None of the values below was calculated or measured; each is a machine-learned estimate of what the named method would yield. Some random noise has been added.

In ML-estimated DFT-HSE06, the binding energy (positive if they attract) (between neutral defects) associated with a vacancy of La next to interstitial Fe in hexagonal La2O3 (P-3m1) is 6.0 eV.
In ML-estimated DFT-r2SCAN, the solute segregation energy (energy with the dopant at its preferred interface site less that with it in the semiconductor) associated with an interstitial Pd atom at the boundary between germanium(111) and a film of platinum digermanide (remark: an idealized interface) is -1.4 eV.
Using ML-estimated DFT-r2SCAN, we find that the segregation energy (energy change on moving the dopant from inside the semiconductor to its most stable interface site) for a single F interstitial at the germanium(111) face beneath a layer of tungsten digermanide (remark: an idealized interface) is -0.50 eV.
As for the chromium(110)/Zr-terminated strontium zirconate (101) interface after the addition of S at 6.0 atoms per nm² (remark: not checked against measurements), the relaxed film-substrate work of separation with ML-estimated DFT-r2SCAN comes out at 0.0 J m⁻².
The work of separation for the titanium nitride (001)/nickel germanide (111) junction incorporating Cl at 1/2 monolayer coverage (remark: this method has passed no lab check, and failed one on pairs that react), according to ML-estimated r²SCAN+rVV10, is 1.6 J m⁻².
The entry for the Si_Ge substitutional defect sitting between the Ho0.7Si0.3O1.41N0.16 film and the germanium(001) surface (remark: an idealized interface; a learned potential made the glass) records the ML-estimated DFT-r2SCAN segregation energy (best interface site versus semiconductor bulk, negative values favour pile-up) as about -1.4 eV.
The relaxed interfacial work of separation for α-cristobalite-type silica(101) coated with tungsten(110), with 3.7 Cl atoms per square nanometre at the boundary (remark: this method failed a lab check: a work of adhesion's change between two substrates), according to ML-estimated r²SCAN+rVV10, is 0.3 J m⁻².
For reference, the ML-estimated DFT-r2SCAN bulk-to-interface segregation energy for substitutional S on the Si site where Sc0.9Al0.1O1.5 meets silicon(001) (remark: an idealized interface; a learned potential made the glass) is -1.3 eV.
The predicted binding energy (positive if they attract) (between neutral defects) for a H atom occupying a N lattice site paired with a Sn atom occupying a B lattice site (H_N–Sn_B) in hexagonal boron nitride, using ML-estimated DFT-HSE06, is about 7.6 eV.
For the work of separation (relaxed separated slabs minus the joined interface, per unit area, with the impurity on its preferred side) for titanium(0001) on Ti-terminated pentatitanium trisilicide (10-11) with Cl at a coverage of 0.47 ML trapped beneath the film (remark: not checked against measurements), the ML-estimated DFT-r2SCAN value is 0.9 J m⁻².
At the ML-estimated DFT-HSE06 level, the binding energy (> 0 is attractive) for neutral pair from neutral constituents for the Co_i–Ru_i pair in cassiterite (SnO2) is -1.0 eV.
Within ML-estimated DFT-r2SCAN, the impurity-modified work of separation for the iridium(111)/zinc oxide (10-10) boundary decorated with B impurities at 4.0e14 cm⁻² (remark: not checked against measurements) comes to about 2.5 J m⁻².
In ML-estimated DFT-HSE06, the pairing energy (neutral defects, positive if bound) associated with Au_i–Cu_i in anatase O2Ti is 1.7 eV.
ML-estimated DFT-HSE06 | the Al–Cu complex (Alᵢ–Cu(Ga)) in zinc-blende GaSb | complex binding energy (neutral pair from neutral constituents, positive = bound) | 2.2 eV
